Q: What does ML-r²SCAN+rVV10 with HSE06 band edges give for an Ia-3 Lu<sub>2</sub>O<sub>3</sub>(110)/C2/m MnPS<sub>3</sub>(001) junction?
A: The E<sub>v</sub>(Lu<sub>2</sub>O<sub>3</sub>) - E<sub>v</sub>(MnPS<sub>3</sub>) is 0.77 eV.

Task: estimate the ML-r²SCAN+rVV10 with HSE06 band edges result for P-3m1 CaMg2N2(0001) on P21/m V2O5(001).
Answer: E<sub>v</sub>(CaMg<sub>2</sub>N<sub>2</sub>) - E<sub>v</sub>(V<sub>2</sub>O<sub>5</sub>) 1.90 eV